Estimated by a model fitted to DFT

When P63/mmc VP(10-10) on Fm-3m Cu(100) is calculated with ML-predicted r2SCAN+rVV10, the work of separation is 2.64 J/m². We ran ML-predicted r2SCAN+rVV10 on Nb<sub>5</sub>Se<sub>4</sub> (100) deposited on trigonal SiO<sub>2</sub> (10-10) (remark: this method failed a lab check: work of separation) and found that its work of separation is 1.1 J/m².